Surrogate-model predictions

| Crystal | Symmetry | Case | Method | Remark | Result |
|---|---|---|---|---|---|
| beta-Ga$_{2}$O$_{3}$ | - | Na–Cl complex ($\mathrm{Na_{Ga}}$–$\mathrm{Cl_{i}}$) | ML-estimated HSE06 | shallow levels aren't counted | transition level above valence band (+1/0) 0.97 eV |
| monoclinic HfO2 | P21/c | Ca on Hf's site next to Ca on Hf's site | estimated HSE06 | shallow levels aren't counted | transition level above valence band (0/-1) 1.07 eV |
| 4H-SiC | - | Al–B complex (AlC–BC) | estimated HSE06 | shallow levels aren't counted | transition level above valence band (+1/0) 0.81 eV |
| ordered Hf$_{0.5}$Zr$_{0.5}$O$_{2}$ | #7 | Ti–N complex ($\mathrm{Ti_{Hf}}$–$\mathrm{N_{i}}$), alloy with ordered site occupancy | surrogate HSE06 | shallow levels aren't counted | transition level above valence band (+3/+2) 1.65 eV |